- SrRhAuGa2 (space group P4/nmm, no. 129): ML-r2SCAN interband part of Im ε(ω) at a photon energy of 5 eV 5.02
- Ti2Ni3AgPd10 (space group P1, no. 1): ML-r2SCAN interband part of Im ε(ω) at a photon energy of 5 eV 5.75
- Nd7As8PbSe8 (space group Fmmm): ML-r²SCAN+rVV10 interband part of Im ε(ω) at a photon energy of 5 eV 10.0
- Ca3Nb2As4 (space group C2/m, no. 12): ML-r2SCAN interband part of Im ε(ω) at a photon energy of 5 eV 8.32
- ZnPt5 (space group P6/mmm, no. 191): ML-r2SCAN interband part of Im ε(ω) at a photon energy of 5 eV 5.15
- YSc9Cu2Ir2 (space group Cmcm): ML-r2SCAN interband part of Im ε(ω) at a photon energy of 5 eV 7.52
- Ca3Nb9Li2 (space group Imm2, no. 44): ML-r2SCAN interband part of Im ε(ω) at a photon energy of 5 eV 6.61
- TiRu2Si (space group P4_2/mmc, no. 131): ML-r2SCAN interband part of Im ε(ω) at a photon energy of 5 eV 13.1